NiTa4Te4 in Pbam, No. 55 by ML-r2SCAN+rVV10 → predicted Eg 0.0 eV
Al2HfS5 in P-1, No. 2 by ML-r2SCAN+rVV10 → predicted Eg 1.4 eV
Rh2PdPt9 in P4/mmm by ML-r²SCAN → predicted Eg 0.0 eV
Cr2CoRh8 in C2/m, No. 12 by ML-r²SCAN → predicted Eg 0.0 eV
AcSi2 in P3121 by ML-r²SCAN → predicted Eg 0.0 eV
Co4Be5 in Fmmm by ML-r²SCAN → predicted Eg 0.0 eV
Fe3O3N in Cmc21, No. 36 by ML-r²SCAN → predicted Eg 1.0 eV
Ni3Si2 in Cmcm, No. 63 by ML-r²SCAN → predicted Eg 0.0 eV
Sc2W3Si4 in P2/m, No. 10 by ML-r²SCAN → predicted Eg 0.0 eV
ordered NaMg0.5Zn0.5P in Pna21, No. 33 by ML-r²SCAN → predicted Eg 1.7 eV
Na24Er7InBr24F24 in P63mc, No. 186 by ML-r2SCAN+rVV10 (remark: 4f levels left out) → predicted Eg 3.9 eV
Ca2MgNi in P4/mmm, No. 123 by ML-r²SCAN → predicted Eg 0.0 eV
CdCoRhO4 in P4122, No. 91 by ML-r2SCAN+U → predicted Eg 1.2 eV
CeAuBr4Cl2 in C2/m, No. 12 by ML-r2SCAN+U+rVV10 → predicted Eg 0.6 eV
Sr2AuZnN in P21/m, No. 11 by ML-r²SCAN → predicted Eg 0.0 eV
SrSe in Cmcm, No. 63 by ML-r2SCAN+rVV10 → predicted Eg 2.4 eV
Sr6ZrSe8 in Fm-3m, No. 225 by ML-r2SCAN+rVV10 → predicted Eg 2.3 eV
LaScTi4Ga2Si5 in I-4m2 by ML-r²SCAN → predicted Eg 0.0 eV
Pt3CrO8 in P63mc, No. 186 by ML-r2SCAN+rVV10 → predicted Eg 0.0 eV
Li6TaS3SeI3 in R3, No. 146 by ML-r²SCAN → predicted Eg 3.2 eV
Pb5Ge2Ti3O15 in Pmm2 by ML-r²SCAN → predicted Eg 2.3 eV
Mg2CoFe in R32, No. 155 by ML-r²SCAN → predicted Eg 0.0 eV
B3N3H12 in Pbcm, No. 57 by ML-r2SCAN+rVV10 → predicted Eg 6.1 eV
Rb2UPu2S6 in C2/m, No. 12 by ML-r2SCAN+rVV10 → predicted Eg 0.4 eV